# Output of a DFT surrogate (not simulated directly)

crystal & symmetry & method & energy separation to the next conduction band of the same spin [eV] \\
\hline
H7 Li3 Ru1 & P4$_2$/mnm & ML-r²SCAN & 0.13 \\
K1 Mn1 Sc1 Se3 & R3m & ML-r²SCAN & 0.07 \\
Cr1 Eu1 H6 Li1 & Cc & ML-r²SCAN & 0.23 \\
Rb2NpPu2Se6 & C2/m & ML-r²SCAN+rVV10 & 0.02 \\
Co1 O6 Sb1 Ti1 & P4$_2$nm & ML-r²SCAN+U & 0.02 \\
MgCoMn3O8 & R-3m & ML-r²SCAN+U & 0.11 \\
Mo1 O6 Ti1 Zn1 & P4$_2$nm & ML-r²SCAN+U & 0.07 \\
Ac6 As3 O28 Si1 V5 & P-1 & ML-r²SCAN & 0.02 \\
Cr1 Ni2 O6 W1 & P2$_1$/c & ML-r²SCAN+U & 0.05 \\
Cs2 F6 Ni1 Rb1 & I4/mmm & ML-r²SCAN+U & 3.28 \\
Ba2 Co1 Mo1 O6 & P6$_3$ & ML-r²SCAN+U & 0.08 \\
F7 Mn1 Na3 & Cm & ML-r²SCAN+U & 0.10 \\
Co6 Na3 O8 S4 & C2 & ML-r²SCAN+U & 0.07 \\
Ag2 Gd1 Sc1 Se4 & Cmm2 & ML-r²SCAN & 0.06 \\
Hf1 Mn2 S4 & P4$_1$22 & ML-r²SCAN & 0.36 \\
Cu1 F10 Mg2 Ni1 Sr1 & P4$_1$ & ML-r²SCAN+U & 0.01 \\
Br3 Ce4 I1 O4 & Amm2 & ML-r²SCAN+rVV10 & 0.11 \\
Ba7 Mg1 Np7 O43 Ti7 & P-1 & ML-r²SCAN & 0.02 \\
Hg1 Mo2 O6 & C2/m & ML-r²SCAN & 0.06 \\
SrCe2CoSe5 & I4/mcm & ML-r²SCAN & 0.03 \\
In4 Mn1 S8 Zn1 & Imma & ML-r²SCAN & 0.84 \\
F8 Fr2 Ni1 Sn1 & P2/m & ML-r²SCAN+U & 0.77 \\
Y11CuW12O48 & C2/m & ML-r²SCAN+U & 0.02 \\
Ca1 Cl4 Co7 F12 & I422 & ML-r²SCAN+U & 0.01 \\
Ag2 Cu1 Ge16 H14 N6 & C2/c & ML-r²SCAN+rVV10 & 0.06 \\
NiPtPuO6 & P312 & ML-r²SCAN & 0.07 \\
As8 Ce3 Na4 Pu1 & R-3m & ML-r²SCAN & 0.00 \\
Cd3 Cs2 Mn3 S2 Se5 & Ibam & ML-r²SCAN+rVV10 & 0.25 \\
Cr1 H1 O8 Te2 Ti1 & Pnma & ML-r²SCAN+U & 0.00 \\
ZnNpO4 & Cmmm & ML-r²SCAN & 0.09 \\
F6 Ir1 Se1 & R3m & ML-r²SCAN+rVV10 & 0.74 \\
Cs2 Ni1 Se4 Ta1 & Fddd & ML-r²SCAN+rVV10 & 0.01 \\